These notes report only estimates from a machine-learned model of what the named methods would give, not calculations or measurements. Some random noise has been added.

Result for a complex of one vacancy and two S on adjoining lattice sites in diamond-cubic germanium with the hafnium interstitial attached (remark: all defects neutral), ML-estimated HSE06 hybrid DFT level, binding energy of the added interstitial: 2.87 eV.
The ML-estimated HSE06 hybrid DFT number for the binding energy Eb for neutral defects (positive means attraction) of a Ru–N defect pair (Ru_i–N_O) in baddeleyite (zirconium(IV) oxide) is about 3.97 eV.
System: the Cu_i defect at the interface that SiGe (001) forms with ReSi (remark: an idealized interface); functional: ML-estimated r2SCAN meta-GGA; interface segregation energy (referenced to the dopant inside the semiconductor, negative if the best interface site attracts it): -2.1 eV.
ML-estimated r2SCAN meta-GGA best-site segregation energy (interface minus semiconductor interior) for an interface between Rh2Ge and SiGe (001) containing the Te_Si substitutional defect (remark: an idealized interface): -2.49 eV.
For a pair made of Ga-site Sr and Sb-site H in zinc-blende GaSb (F-43m), the pair binding energy (neutral defects, positive means attraction) expected from ML-estimated HSE06 hybrid DFT is about 2.6 eV.
Our ML-estimated HSE06 hybrid DFT estimate of the E_bind (energy cost of separating the pair) for neutral defects for a chromium–carbon defect pair (Cr_i–C_i) in rhombohedral perovskite lanthanum aluminium oxide is 5.3 eV.
The ML-estimated HSE06 hybrid DFT value of the binding energy (positive if they attract) (between neutral defects) for Cd on Hf's site next to S on O's site in HfO2 (Pca21) is about 1.3 eV.
For an interstitial carbon atom at the buried interface of RhSn2-covered Si (001) (remark: an idealized interface), we find the ML-estimated r2SCAN meta-GGA minimum segregation energy (interface minus semiconductor interior, at the most favourable site) to be -2.6 eV.
When a vacancy on the O sublattice complexed with Cr at an interstitial site in θ-alumina (C2/m, No. 12) is treated with ML-estimated HSE06 hybrid DFT, the association energy (neutral defects, energy released on pairing) is 3.6 eV.
According to ML-estimated r2SCAN meta-GGA, the work of separation for Ag (111) on Hf-terminated aluminium diboride-structured HfB2 (0001) with 3.4 atoms of fluorine per square nanometre trapped beneath the film (remark: not checked against measurements) equals about 2.0 J m-2.
ML-estimated HSE06 hybrid DFT E$_{b}$ for neutral defects (> 0 is attractive) for the Mn-O pair ($\mathrm{Mn_{i}}$–$\mathrm{O_{Ge}}$) in diamond-cubic Ge (Fd-3m, #227): about 2.9 eV.
In the ML-estimated r2SCAN meta-GGA description of molybdenum at an interstitial site at the buried interface of IrSn2-covered Si (110) (remark: an idealized interface), the segregation energy (final minus initial energy as the dopant leaves the semiconductor interior for the best interface site) is -1.63 eV.
The value we adopt for the ML-estimated r2SCAN meta-GGA best-site segregation energy of magnesium occupying one Ge site at the Ge (111) face beneath a layer of GdSi2 (ThSi2 type) (remark: an idealized interface) is -1.7 eV.
The short answer is that the ML-estimated r2SCAN meta-GGA segregation energy per atom (most stable interface position minus a position inside the semiconductor) for the VGe2 (CrSi2 type)/Si (111) interface with the indium-on-Si substitution (remark: an idealized interface) is about -1.38 eV.
We report the ML-estimated HSE06 hybrid DFT binding energy E$_b$ (neutral pair from neutral constituents, positive = bound) for the Mn–vacancy complex ($\mathrm{Mn_{i}}$–$\mathrm{Va_{Si}}$) in zinc-blende SiGe (F-43m, chemically ordered alloy) as about 2.8 eV.
The pair binding energy (neutral pair from neutral constituents, energy released on pairing) for Ge on Y's site next to P on O's site in cubic Y2O3 (Ia-3), according to ML-estimated HSE06 hybrid DFT, is 5.1 eV.
Evaluating the bulk-to-interface segregation energy for a single tin atom replacing Ge where Hf (hcp) meets Ge (110) (remark: an idealized interface) with ML-estimated r2SCAN meta-GGA gives -0.33 eV.
When Nb (110) bonded to ZrO2 (100) (polar orthorhombic hafnia type) with oxygen impurities at 1.2e15 cm⁻² in between (remark: this method failed a lab check: a work of adhesion's change between two substrates) is treated with ML-estimated r2SCAN+rVV10, the relaxed film-substrate work of separation is 1.4 J m-2.
